Compound & Symmetry & Case & Method & Remark & Result \\
\hline
cubic Co1 Cr4 Mn1 S8 & F-43m, #216 & - & ML-r²SCAN+rVV10 & without LO-TO splitting & ω_max(Γ) 382 cm^-1 \\
melt-quenched amorphous Te0.78Bi0.22O1.89 & - & - & ML-DFT-r2SCAN & a learned potential made the glass & DC dielectric constant 24 \\
NaCdSb & Pbca & (001) surface & ML-r²SCAN+rVV10 & - & ionization potential (IP) 3.3 eV \\
Sc2Hf5O13 & R3 & at 300 K & ML-DFT-r2SCAN & - & isotopically pure lattice thermal conductivity 2.2 W/m·K \\